Approximate values from a learned model for known or invented materials.

hexagonal Ti (10-10) grown on cubic PbTe (110), lattice match 2 by ML-r²SCAN+rVV10 (remark: this method failed a lab check) -> work of separation 2.3 J/m²
amorphous (SnO2)0.758(In2O3)0.18(Al2O3)0.062 by ML-r²SCAN+rVV10 (remark: a learned potential made the glass) -> density 6.4 g/cm³
amorphous Sb15Te28S57 by ML-HSE06 (remark: a learned potential made the glass) -> estimated gap without tail states 1.5 eV
hexagonal WS2 (0001) covered by trirutile MgSb2O6 (100) by ML-r²SCAN+rVV10 with HSE06 band edges -> valence offset (film less substrate) -3.5 eV
Sr4Pt3Bi8 in P-4m2, No. 115 by ML-r²SCAN+rVV10 -> energy of formation -0.6 eV/atom
Zn2Mn3O8 in P4_122, No. 91 by ML-r²SCAN+U and HSE06 -> static permittivity 13
amorphous Zn39Sn26Ge35 by ML-r²SCAN+rVV10 (remark: a learned potential made the glass) -> density 6.1 g/cm³
amorphous Ge22Te22Se56 by ML-HSE06 (remark: a learned potential made the glass) -> estimated gap without tail states 2.0 eV
NbInRh in P321, No. 150 by ML-PBEsol -> phonon-limited resistivity at 300 K 109 μΩ cm
amorphous Ni64Mg14P22 by ML-r2SCAN (remark: a learned potential made the glass; the modulus is about 15% above a fully relaxed glass's) -> Young's modulus 111 GPa
BiAl0.25Sc0.75O3/CaSnO3 on SrHf0.5Ge0.5O3(001) by an ML model of a dielectric-dependent hybrid + spin-orbit coupling (remark: this method failed a lab check) -> hole barrier from the first layer into the second 1.6 eV
hexagonal Na3As (0001) grown on rhombohedral Ni3Se2 (10-11) by ML-r²SCAN+rVV10 (remark: this method failed a lab check) -> work of separation 0.9 J/m²